Machine-learning estimates, not calculations

1. 4H-SiC, nearest-neighbor pair of N in place of one C atom and Mo substituting for Si: ML-HSE06 fixed-charge binding energy (q = +2) -0.2 eV
2. HfZrO4 in Pc, Be_Zr-Ti_Zr pair, an ordered alloy: ML-HSE06 binding energy evaluated at the conduction band's bottom -0.34 eV
3. silicon, Ge substituting for Si and a vacancy on the Si sublattice side by side: surrogate HSE06 binding energy at E_F = the conduction band's bottom 0.39 eV
4. ferroelectric orthorhombic HfO2, As_O-F_O pair: ML-HSE06 binding energy of the pair in charge state +4 -0.22 eV
5. α-quartz SiO2, As_O substitutional defect in the first coordination shell of one Lu atom in place of a host Si atom: ML-predicted HSE06 binding energy (positive if they attract) (As_O(+2) + Lu_Si(+1) → As_O–Lu_Si(+3)) 5.12 eV
6. sinoite (Si2N2O), 1NN complex of the Ge-on-Si substitution with Cl at an interstitial site: surrogate HSE06 binding energy (positive if they attract) (Ge_Si(0) + Cl_i(0) → Ge_Si–Cl_i(0)) 0.31 eV
7. wurtzite AlN, single Re atom replacing Al in the first coordination shell of Zr substituting for Al: ML-predicted HSE06 stabilization energy of the pair in Re_Al(0) + Zr_Al(+1) → Re_Al–Zr_Al(+1) 0.46 eV
8. fluorite CaF2, substitutional Si on the F site and the N_i defect side by side: surrogate HSE06 binding energy with pair and constituents neutral 3.25 eV
9. InGaZnO4 in P2/m, F on O's site next to W on In's site, an ordered alloy: ML-HSE06 fixed-charge binding energy (q = +4) -0.91 eV
10. α-Al2O3, Sn_Al-Ti_Al pair: surrogate HSE06 energy lowering upon pairing, Sn_Al(+1) + Ti_Al(+1) → Sn_Al–Ti_Al(+2) -0.4 eV
11. α-quartz GeO2 in P3121, Li at a Ge site paired with a S_O substitution: ML-HSE06 energy gain upon Li_Ge(0) + S_O(+1) → Li_Ge–S_O(+1) 5.49 eV
12. zinc-blende GaAs in F-43m, extra K atom between lattice sites and an empty As lattice site on neighbouring sites: ML-HSE06 pair binding energy at total charge -2 1.07 eV